| crystal | theory | remark | hole barrier [eV] |
|---|---|---|---|
| Ag(110)/ScNiBi(110) stack | ML-r2SCAN+rVV10 with HSE06 band edges | this method failed a lab check | -0.15 |